A fitted model's guesses for materials that may not exist (not simulated directly)

When Sc8S3O3N [#20] is calculated with ML-r²SCAN, the C_abs/V of a small sphere in water (700–1350 nm) is 6.33 μm²/μm³.